## triclinic C8H8O4F2 [P-1]
ML-hybrid DFT (HSE06) results
predicted bandgap: 4.53 eV

## monoclinic Pr3As2SbO12 [P2]
ML-hybrid DFT (HSE06) results
remark: 4f levels left out
predicted bandgap: 4.77 eV

## triclinic RbPrHfAgRhS6 [P-1]
ML-hybrid DFT (HSE06) results
remark: 4f levels left out
predicted bandgap: 1.83 eV

## orthorhombic Rb2Be12B3P3S15 [Pmn21]
ML-hybrid DFT (HSE06) results
predicted bandgap: 2.70 eV

## cubic Sm2Tc2O7 [Fd-3m]
ML-hybrid DFT (HSE06) results
remark: 4f levels left out
predicted bandgap: 2.82 eV

## GaSiSe3 [P-31m]
ML-hybrid DFT (HSE06) results
predicted bandgap: 1.46 eV

## tetragonal CoPO4 [I-4]
ML-hybrid DFT (HSE06) results
predicted bandgap: 2.94 eV

## triclinic Mg15Hg8ZnS8Se16 [P1]
ML-HSEsol results
predicted bandgap: 2.24 eV

## hexagonal TlYSeTe [P63mc]
ML-hybrid DFT (HSE06) results
predicted bandgap: 1.24 eV

## Cs2Se3RuF12 [C2/m]
ML-hybrid DFT (HSE06) results
predicted bandgap: 2.38 eV

## monoclinic Tl3Ba2PaSe6 [C2/m]
ML-hybrid DFT (HSE06) results
predicted bandgap: 2.22 eV

## monoclinic K3TlAc2S6 [C2/m]
ML-hybrid DFT (HSE06) results
predicted bandgap: 2.02 eV

## Tl2LaTh5O11N [P-3m1]
ML-hybrid DFT (HSE06) results
predicted bandgap: 2.57 eV

## triclinic UTl2Cd4Si2Cl4O10 [P-1]
ML-hybrid DFT (HSE06) results
predicted bandgap: 3.48 eV

## La(NO3)3 [P21/c]
ML-hybrid DFT (HSE06) results
predicted bandgap: 5.47 eV

## monoclinic Mn5Cr3Te3O20 [Pm]
ML-hybrid DFT (HSE06) results
predicted bandgap: 1.77 eV